Compound  Space group  System  Functional  Remark  Result
amorphous Si83B17 oxynitride with 37% N  -  -  ML-r2SCAN+rVV10  a learned potential made the glass  energy of formation from the elements -2.10 eV per atom
amorphous Nd0.9Ba0.1O1.45 on a Si substrate  -  -  ML-r2SCAN with hybrid band edges  a learned potential made the glass; this method failed a lab check; 4f levels left out  conduction band lineup (insulator measured from the semiconductor) 1.49 eV
Fe3Rh  Pm-3m  pair of Fe_Rh and Rh_Fe antisite defects, charge: 0  ML-r2SCAN  -  antisite pair formation energy (nearby sites) 0.28 eV
Pd6AuBi  Fm-3m  -  ML-r2SCAN  -  unscreened plasma frequency 3.30 eV
Mg(0001)/Zr-terminated SrZrO3(010) interface  -  -  ML-r2SCAN+rVV10 with HSE06 band edges  -  n-type barrier height 0.94 eV
Co3PdC(211) surface  Pm-3m  -  ML-r2SCAN  -  specific surface energy 2.24 J/m2
Y3NiAlS7  P6_3  -  ML-r2SCAN  -  valence-band hole effective mass 2.72 m0
Ca0.5Pb0.5TiO3/Ba0.5Pb0.5TiO3 on KTaO3(001)  -  -  an ML model of a dielectric-dependent hybrid + spin-orbit coupling  this method failed a lab check  valence band lineup (first layer measured from the second layer) 0.30 eV
Ni3P(110) deposited on IrSi(010)  -  -  ML-r2SCAN+rVV10  this method failed a lab check  work per unit area to separate the interface into two free surfaces 3.08 J/m2
Hf3Os4C7  R-3m  (0001) surface  ML-r2SCAN  -  work function φ 4.93 eV
amorphous P0.8Y0.2O2.3 on a ML MoS2 substrate  -  -  ML-r2SCAN with hybrid band edges  a learned potential made the glass; this method failed a lab check  conduction band lineup (insulator measured from the semiconductor) 3.19 eV
inverse spinel dizinc stannate  P4_122  Cl substitutional on O (Cl_O)  ML-r2SCAN with HSE06 band edges  further charges may be stable  ε(+/0) − E_v 3.25 eV
Nb3Fe8Cu  R3m  -  ML-r2SCAN  -  ρ(300 K) 65 μΩ cm
Ta2Cd2Te(0001) surface  R-3m  -  ML-r2SCAN+rVV10  -  work function φ 4.52 eV
SrY9Ta2Sb5O27  Pna2_1  -  ML-r2SCAN  without LO-TO splitting  highest Γ-point phonon frequency 813 cm^-1
Pd(111)/tetragonal zirconia-type HfO2(101) interface  -  -  ML-r2SCAN+rVV10 with HSE06 band edges  -  n-type barrier height 3.03 eV